ML estimates for possibly hypothetical materials (not calculations)

formula  symmetry  theory  predicted band gap E_g [eV]
NbTl3GaSeO4  Imm2  ML-r2SCAN+rVV10  0.1